Surrogate-model predictions

At the ML-HSE06 level, F substituting for C beside a F_C substitution in 4H-SiC shows a reaction energy gain for F_C(+1) + F_C(+3) → F_C–F_C(+4) of 0.11 eV.